Ca5(SeO3)4Cl2 in C2/m
functional: ML-r²SCAN
hole eff. mass: 6 m_0

P4/mmm TiAl(110) on P21/c TaON(100)
functional: ML-r2SCAN+rVV10 with HSE06 band edges
remark: this method failed a lab check
barrier height Φ<sub>Bn</sub>: 0.3 eV

monoclinic Ba<sub>2</sub>La<sub>2</sub>NbAs<sub>5</sub> in #5, La interstitial migration, ion charge: 2, path: the easiest
functional: ML-r2SCAN on a learned potential's paths
migration barrier: 0.9 eV

amorphous La51Si49 oxynitride with 23% N
functional: ML-r²SCAN
remark: a learned potential made the glass
energy of formation (E<sub>form</sub>): -2.9 eV atom⁻¹

Ba3BiH13C10NO8 in P1
functional: ML-r2SCAN+rVV10
electron band mass: 5 m_0

hexagonal La<sub>6</sub>AlInFe<sub>2</sub>S<sub>14</sub> in #173
functional: ML-r²SCAN
formation energy: -1.9 eV atom⁻¹

melt-quenched amorphous Ti<sub>0.47</sub>Ta<sub>0.43</sub>Si<sub>0.1</sub>O<sub>2.21</sub>
functional: ML-HSE06
remark: a learned potential made the glass
predicted energy gap including band tails: 4.2 eV

melt-quenched amorphous As<sub>0.31</sub>Se<sub>0.69</sub>
functional: ML-r2SCAN with HSE06's shift
remark: a learned potential made the glass; this method failed a lab check
predicted Tauc bandgap E<sub>g</sub>: 1.6 eV